Machine-learning estimates, not calculations

ML-estimated r2SCAN+rVV10 run on cubic TmMg(100)/cubic ZrN(100) finished: work of separation = 2.2 J/m²
ML-estimated r2SCAN+rVV10 run on Fm-3m TbAs(100) on Fd-3m Ge(110) (remark: this method failed a lab check: work of separation) finished: work of separation = 1.1 J/m²